# Properties predicted by machine learning for known or invented materials (not first-principles results)

| compound | symmetry | functional | resistivity times mean free path along best axis [×10⁻¹⁶ Ω m²] |
|---|---|---|---|
| W₅Ru | Amm2, No. 38 | ML-r²SCAN | 9.0 |
| GaPd₃B | Cc, No. 9 | ML-r²SCAN | 13.4 |